Rough figures, taken from calculations and perturbed at random.

In approximate r2SCAN, the rigid work of separation associated with the a-Al2O3–Nb3Cu interface (remark: a learned potential made the glass) is 1.8 J/m².
Approximate r²SCAN+rVV10 predicts the unrelaxed W_sep for the ML phosphorene/Pd(100) interface to be about 2.62 J/m².
The rigid work of separation for the a-Al2O3–crystalline NbAlN2 interface, with 4.5 O/nm² at the interface (remark: a learned potential made the glass), according to approximate r2SCAN, is 3.97 J/m².
The unrelaxed W_sep for the ML GaTe/Sn(101) interface, according to approximate r²SCAN+rVV10, is 0.66 J/m².
Property: rigid work of separation; system: the a-HfO2–crystalline AuW interface, with 2 O/nm² at the interface (remark: a learned potential made the glass); approximate r2SCAN value: about 3.1 J/m².
Going by approximate r2SCAN, the rigid work of separation for the a-ZrO2–Ti3Tc interface (remark: a learned potential made the glass) should be about 4.37 J/m².
With exchange and correlation described by approximate r²SCAN+rVV10, the unrelaxed W_sep for the ML antimonene/Cr(110) interface is about 1.62 J/m².
Approximate r²SCAN+rVV10 unrelaxed W_sep for the ML MoSe2/PtTe2 interface: about 0.01 J/m².
Question: For the a-ZrO2–crystalline MoWC2 interface, with 7 O/nm² at the interface (remark: a learned potential made the glass), what is the rigid work of separation in approximate r2SCAN? Answer: 2.3 J/m².
Applied to the a-ZrO2–crystalline AlNb interface (remark: a learned potential made the glass), approximate r2SCAN gives the rigid work of separation as about 3.2 J/m².
Checked the approximate r2SCAN rigid work of separation for the a-HfO2–largely disordered HfPb interface (remark: a learned potential made the glass) and got about 2.09 J/m².
Property: rigid work of separation; system: the a-Al2O3–largely disordered LaTc interface, with 4.5 O/nm² at the interface (remark: a learned potential made the glass); approximate r2SCAN value: about 2.83 J/m².
For the a-ZrO2–crystalline HfLu interface, with 4.5 O/nm² at the interface (remark: a learned potential made the glass), the approximate r2SCAN rigid work of separation is about 4.5 J/m².
